Machine-learning estimates for real and hypothetical materials.

formula, symmetry, method, electron band mass [m₀]
Ag2 O8 Sr5, I4/mmm, ML-r²SCAN, 0.66